Properties predicted by machine learning for real and hypothetical materials:

ML-r²SCAN+U gives Ra2FeSbO6 (P-1) (remark: without LO-TO splitting) an ω_max(Γ) of 709 1/cm.
ML-DFT (r2SCAN) gives Gd4W4O11 (Pbam) (remark: without LO-TO splitting) an ω_max(Γ) of 724 1/cm.
ML-DFT (r2SCAN) predicts that Sn(TeO3)2 (Pa-3) (remark: without LO-TO splitting) has an ω_max(Γ) of 823 1/cm.
ML-r²SCAN+rVV10 predicts that KLi3PbO4 (P-1) (remark: without LO-TO splitting) has an ω_max(Γ) of 647 1/cm.
ML-DFT (r2SCAN) gives Ga4RuPt (C2/m) (remark: without LO-TO splitting) an ω_max(Γ) of 266 1/cm.
ML-r²SCAN+U gives AlGeSbO6 (P4_2nm) (remark: without LO-TO splitting) an ω_max(Γ) of 835 1/cm.
ML-DFT (r2SCAN) predicts that BaWON2 (P1) (remark: without LO-TO splitting) has an ω_max(Γ) of 1038 1/cm.
ML-HSEsol predicts that Na2La2PtO6 (C2) (remark: without LO-TO splitting) has an ω_max(Γ) of 600 1/cm.
ML-HSEsol predicts that BeGeAs2 (P-6m2) (remark: without LO-TO splitting) has an ω_max(Γ) of 595 1/cm.
ML-DFT (r2SCAN) gives BiYO3 (Pnma) (remark: without LO-TO splitting) an ω_max(Γ) of 585 1/cm.
ML-hybrid DFT (HSE06) gives Ca4Nb2O9 (I-42m) (remark: without LO-TO splitting) an ω_max(Γ) of 819 1/cm.
ML-r²SCAN+rVV10 gives Li6Mg3TcOF13 (P-1) (remark: without LO-TO splitting) an ω_max(Γ) of 651 1/cm.
ML-r²SCAN+U gives Rb2UBr4F2 (C2/m) (remark: without LO-TO splitting) an ω_max(Γ) of 445 1/cm.
ML-DFT (r2SCAN) gives La2SnO5 (Pbam) (remark: without LO-TO splitting) an ω_max(Γ) of 645 1/cm.
ML-DFT (r2SCAN) predicts that Ca4LaDyMo2N2O10 (Cmc2_1) (remark: without LO-TO splitting) has an ω_max(Γ) of 957 1/cm.
ML-PBE0 gives SrCa(O2)2 (P-1) (remark: without LO-TO splitting) an ω_max(Γ) of 959 1/cm.